Surrogate-model predictions

[ML-predicted r2SCAN+rVV10] I4/mmm WSi2(001) on I4/mmm BaO2(001) (remark: this method failed a lab check: work of separation): work of separation = 2.08 J/m^2